This document contains no calculations or measurements, only machine-learned estimates of what each named method would give. Some random noise has been added.

System: a layer of Sb(0001) on a substrate of Ta2O5(100) (B-type pentoxide structure) with 13.1 Cl atoms per square nanometre sandwiched between them (remark: not checked against measurements); functional: estimated r2SCAN; film-substrate work of separation (including relaxation, with the impurity remaining on the surface where it is more stable): 0.25 J/m².
For the Ag(001)/rock salt-type TiN(001) junction incorporating Al impurities at 1.4e15 cm⁻² (remark: not checked against measurements), estimated r2SCAN gives the impurity-modified work of separation as 1.3 J/m².
In the estimated r2SCAN+rVV10 description of TiN(001) on baddeleyite-type HfO2(111) with N at an areal density of 8.2 nm^-2 between them (remark: this method failed a lab check: a work of adhesion's change between two substrates), the separation energy per unit area (after relaxation, impurity kept on the side that minimizes the energy) is 0.40 J/m2.
Here the relaxed work of separation (cost per unit area of detaching the film, with the impurity on the more favourable face) for an interface holding 11.1 atoms of O per square nanometre between Re(0001) and HfO2(101) (tetragonal zirconia structure) (remark: this method failed a lab check: a work of adhesion's change between two substrates) is given by estimated r2SCAN+rVV10 as 1.24 J/m².
Note that the estimated r2SCAN relaxed separation work (lower of the values for leaving the impurity on the film or on the substrate) for Ni(001) bonded to rutile-type TiO2(110) with a sheet density of 3.9e14 C atoms per cm² in between (remark: not checked against measurements) is about 1.1 J/m².
In the estimated r2SCAN+rVV10 description of the interface between Sb(0001) and monazite-type LaPO4(010) containing 9.3 atoms/nm² of O (remark: this method failed a lab check: a work of adhesion's change between two substrates), the interfacial work of separation (both surfaces relaxed, impurity retained by the one that binds it more strongly) is 0.3 J/m².
For NiAl(110) bonded to Ta2C(01-12) (anti-CdI2 structure) with 8.8 Ti atoms per square nanometre in between (remark: not checked against measurements), the estimated r2SCAN impurity-modified work of separation is 2.9 J/m2.
The estimated r2SCAN functional places the interfacial work of separation for the Au(111)/MoN-ended MoN(11-20) (δ-MoN structure) interface after the addition of O impurities at 8.1e14 cm⁻² (remark: not checked against measurements) at 0.0 J/m2.
Result for TiAl(101) in contact with Hf-ended orthorhombic perovskite-type SrHfO3(101) across an interface containing 0.90 ML of Zr (remark: not checked against measurements), estimated r2SCAN level, work of separation (relaxed separated slabs minus the joined interface, per unit area, with the impurity on its preferred side): about 1.6 J/m2.
For the film-substrate work of separation (including relaxation, with the impurity remaining on the surface where it is more stable) for NiAl(110) on TiC(110) (rock salt structure) with N at 11.4 atoms per nm² trapped beneath the film (remark: not checked against measurements), the estimated r2SCAN value is about 2.24 J/m2.
Going by estimated r2SCAN, the work of separation for the NiAl(110)/V2C(111) (ζ-Fe2N structure) stack with an amount of H equivalent to 0.18 ML between the layers (remark: not checked against measurements) should be about 2.1 J/m2.
Going by estimated r2SCAN+rVV10, the relaxed work of separation (impurity left on the energetically preferred surface) for an overlayer of Y(0001) on YF3(010) (β-YF3 structure) with 8.1e14 B atoms per square centimetre at the buried interface (remark: this method failed a lab check: a work of adhesion's change between two substrates) should be 0.9 J/m².
Note on the Al(111)/MoSi2(101) (molybdenum disilicide structure) boundary decorated with Cl impurities at 4.9e14 cm⁻² (remark: this method has passed no lab check, and failed one on pairs that react): film-substrate work of separation (including relaxation, with the impurity remaining on the surface where it is more stable) with estimated r2SCAN+rVV10 is 0.8 J/m2.
Q: What is the estimated r2SCAN work of separation (relaxed separated slabs minus the joined interface, per unit area, with the impurity on its preferred side) for the Pb(001)/Si-ended A15-type Mo3Si(110) interface with S at an areal density of 2.5 nm^-2 (remark: not checked against measurements)? A: about 0.7 J/m².
Here the relaxed work of separation (impurity left on the energetically preferred surface) for Tl(0001) on Al-ended AlB2(0001) (aluminium diboride structure) with F at 8.6 atoms per nm² trapped beneath the film (remark: not checked against measurements) is given by estimated r2SCAN as about 0.27 J/m2.
Method: estimated r2SCAN+rVV10; property: work of separation (relaxed, with the impurity staying on whichever surface gives the lower energy); structure: NiAl(110) in contact with CrB-type VB(101) across an interface containing 8.9e14 C atoms per square centimetre (remark: this method has passed no lab check, and failed one on pairs that react); value: about 2.7 J/m².
